Estimated by a model fitted to DFT

ML-predicted r2SCAN+rVV10 run on I4/mmm WSi2(110) on P42/mnm IrO2(100) finished: work of separation (WoS) = 3.42 J/m2
ML-predicted r2SCAN+rVV10 run on CaGa2As2(10-14) (R-3m) covered by SrMg(111) (Pm-3m) (remark: this method failed a lab check: work of separation) finished: work of separation (WoS) = 1.22 J/m2
ML-predicted r2SCAN+rVV10 run on V2O5(001) (P21/m) covered by CuInO2(01-12) (R-3m) finished: work of separation (WoS) = 0.53 J/m2
ML-predicted r2SCAN+rVV10 run on BeS(111)B (F-43m) covered by RbLuS2(0001) (R-3m) finished: work of separation (WoS) = 0.28 J/m2
ML-predicted r2SCAN+rVV10 run on Pm-3m TaIr3(100) on Fm-3m NiO(100) (remark: this method failed a lab check: work of separation) finished: work of separation (WoS) = 1.73 J/m2
ML-predicted r2SCAN+rVV10 run on TiGa3(101) (I4/mmm) covered by TiSi(210) (Pnma) finished: work of separation (WoS) = 2.6 J/m2
ML-predicted r2SCAN+rVV10 run on Pm-3m TiTc(110) on R-3m NaScO2(0001) (remark: this method failed a lab check: work of separation) finished: work of separation (WoS) = 0.46 J/m2
ML-predicted r2SCAN+rVV10 run on Ta2Ni(110) (I4/mcm) covered by Ir(110) (Fm-3m) finished: work of separation (WoS) = 6.83 J/m2
ML-predicted r2SCAN+rVV10 run on TiO2(101) (I41/amd) covered by LaH2(111) (Fm-3m) (remark: this method failed a lab check: work of separation) finished: work of separation (WoS) = 2.1 J/m2
ML-predicted r2SCAN+rVV10 run on PbTiO3(100) (P4mm) covered by Nb5B6(010) (Cmmm) (remark: this method failed a lab check: work of separation) finished: work of separation (WoS) = 2.94 J/m2
ML-predicted r2SCAN+rVV10 run on TiS3(001) (P21/m) covered by Sr4P2O(001) (I4/mmm) finished: work of separation (WoS) = 0.68 J/m2
ML-predicted r2SCAN+rVV10 run on AgGaS2(101) (I-42d) covered by PdAs2(110) (Pa-3) (remark: this method failed a lab check: work of separation) finished: work of separation (WoS) = 0.91 J/m2
ML-predicted r2SCAN+rVV10 run on Nb3Pt(100) (Pm-3n) covered by ScSe(100) (Fm-3m) finished: work of separation (WoS) = 2.17 J/m2
ML-predicted r2SCAN+rVV10 run on ZrB12(111) (Fm-3m) covered by Cu(110) (Fm-3m) finished: work of separation (WoS) = 3.86 J/m2
ML-predicted r2SCAN+rVV10 run on TbZn(110) (Pm-3m) covered by TaB2(10-11) (P6/mmm) finished: work of separation (WoS) = 2.89 J/m2
ML-predicted r2SCAN+rVV10 run on P6/mmm VB2(10-12) on I4/mmm BaO2(110) (remark: this method failed a lab check: work of separation) finished: work of separation (WoS) = 3.49 J/m2
ML-predicted r2SCAN+rVV10 run on CoAl(100) (Pm-3m) covered by ZrGe2(021) (Cmcm) finished: work of separation (WoS) = 4.22 J/m2
ML-predicted r2SCAN+rVV10 run on I4/mcm CoSn2(101) on P6/mmm LaGa2(10-11) finished: work of separation (WoS) = 1.68 J/m2
ML-predicted r2SCAN+rVV10 run on Pm-3m RuAl(100) on Imm2 Cu2GeTe3(010) finished: work of separation (WoS) = 2.97 J/m2
ML-predicted r2SCAN+rVV10 run on ThP(100) (Fm-3m) covered by FeRh(110) (Pm-3m) finished: work of separation (WoS) = 2.38 J/m2
ML-predicted r2SCAN+rVV10 run on R-3m PtCoO2(0001) on C2/m Pt3Si(11-1) finished: work of separation (WoS) = 4.99 J/m2
ML-predicted r2SCAN+rVV10 run on Pm-3m NbO(100) on P4mm BaTiO3(110) (remark: this method failed a lab check: work of separation) finished: work of separation (WoS) = 1.82 J/m2
ML-predicted r2SCAN+rVV10 run on Po(100) (Pm-3m) covered by LaPd3(100) (Pm-3m) finished: work of separation (WoS) = 1.88 J/m2
ML-predicted r2SCAN+rVV10 run on Cu2ZnGeS4(001) (I-42m) covered by YTaO4(001) (P2/c) finished: work of separation (WoS) = 0.88 J/m2
ML-predicted r2SCAN+rVV10 run on C2/m Nb6C5(11-1) on P63/mmc Nb2AlC(0001) finished: work of separation (WoS) = 4.23 J/m2
ML-predicted r2SCAN+rVV10 run on CaCrO4(101) (I41/amd) covered by AlGaAs2(100) (P-4m2) [zincblende (110)] finished: work of separation (WoS) = 1 J/m2
ML-predicted r2SCAN+rVV10 run on Pa(110) (I4/mmm) covered by Ti(10-11) (P63/mmc) finished: work of separation (WoS) = 3.47 J/m2
ML-predicted r2SCAN+rVV10 run on TiIr3(100) (Pm-3m) covered by Y4C5(100) (Pbam) finished: work of separation (WoS) = 2.94 J/m2
ML-predicted r2SCAN+rVV10 run on Pm-3m ZrRh3(110) on P6/mmm ZrB2(10-11) finished: work of separation (WoS) = 4.44 J/m2
ML-predicted r2SCAN+rVV10 run on Ce(001) on MgO(001) (rock salt structure) (remark: this method failed a lab check: a work of adhesion's change between two substrates) finished: interfacial cleavage energy = 0.77 J/m2
ML-predicted r2SCAN+rVV10 run on CoSn(10-10) (P6/mmm) covered by Bi3Se4(0001) (R-3m) finished: work of separation (WoS) = 1.51 J/m2
ML-predicted r2SCAN+rVV10 run on Ge(110) (Fd-3m) covered by Nb3Ge(110) (Pm-3n) (remark: this method failed a lab check: work of separation) finished: work of separation (WoS) = 3.75 J/m2